* Al₄Cu₂Sc [C2/m]: ML-r2SCAN meta-GGA interband ε2 (0.5 eV) 49
* Sb2Pd8PtAu [C2/m], (110) surface: ML-r2SCAN meta-GGA tensile surface stress averaged over directions 1.74 N/m
* Pd₅AgLa₃ [P-1]: ML-r2SCAN meta-GGA bulk over shear modulus 3.81
* Rh₄VHf₅ [P4/mmm]: ML-r2SCAN meta-GGA cohesive energy 6.57 eV/atom
* Mo₃WSe₄S₄ [P3m1]: ML-r2SCAN+rVV10 and r2SCAN largest harvesting figure 0.00 GPa
* Ca12Mg8Te5C10Se5 [P-6m2]: ML-r2SCAN meta-GGA interband ε2 (2 eV) 1.58
* Au₂Sn₃Ni₂Ga₃Cr₃Hf₅ [F-43m]: ML-r2SCAN meta-GGA resistivity times mean free path 60.1 ×10⁻¹⁶ Ω m²
* Y₃AsTe₃ [P2₁/m]: ML-r2SCAN+rVV10 daylight through a 10 nm film 44.7 %
* Sc₄Ca₂SrO₉ [R32]: ML-r2SCAN+SOC r2SCAN gap with the coupling 3.97 eV
* Ca₂Pd [I4/mcm]: ML-r2SCAN meta-GGA lowest plasmon 7.3 eV
* AlMnF₅ [Immm]: ML-r2SCAN+U shifted to the HSE06 gap refractive index at 589 nm 1.42
* BaBiO2F [P21/m]: ML-r2SCAN+SOC valence spin splitting coefficient α 0.0000 eV Å
* Y4C2Sb [Cmcm]: ML-r2SCAN meta-GGA rms Fermi velocity 3.03 ×10⁵ m/s
* Pt₂IrNi₈ [P-1]: ML-r2SCAN meta-GGA lowest plasma frequency 4.18 eV
* VBiBaO₅ [P1]: ML-HSE06 hybrid DFT refractive index 1.95
* Ni₄ZnAl₈HoLa₂ [F-43m]: ML-r2SCAN meta-GGA states at Fermi level with spin-orbit coupling 0.439 per eV per atom